crystal & space group & functional & estimated electronic band gap [eV] \\
\hline
La$_6$OsO$_{12}$ & R$\bar{3}$ & ML-MS2 & 0.1 \\
Ti$_3$Si$_7$ & Cmcm & ML-r2SCAN meta-GGA & 0.0 \\
C$_{15}$H$_{10}$BrClO$_3$S & P$\bar{1}$ & ML-r²SCAN+rVV10 & 3.3 \\
CaBi$_2$ThO$_6$ & P2$_1$2$_1$2$_1$ & ML-r²SCAN+rVV10 & 2.9 \\